Estimates for ideal, clean interfaces

According to ML-estimated r2SCAN+rVV10, I4/m Ta4N5(100) on Pnma PdGe(101) has a separation work of 2.1 J/m2.

According to ML-estimated r2SCAN+rVV10, the Ca$_{4}$Sb$_{2}$O(001) [I4/mmm]/nickel fluoride (100) [P4$_{2}$/mnm] interface has a separation work of 0.97 J/m2.

According to ML-estimated r2SCAN+rVV10, the Zr$_{2}$Ni(101) [I4/mcm]/AlInN$_{2}$(110) [Pmc2$_{1}$] [wurtzite (10-10)] interface (remark: this method failed a lab check: work of separation) has a separation work of 2.9 J/m2.

According to ML-estimated r2SCAN+rVV10, the SrMg$_{2}$Sb$_{2}$(0001) [P$\bar{3}$m1]/SiC$_{2}$N$_{4}$(111) [Pn$\bar{3}$m] interface has a separation work of 1.09 J/m2.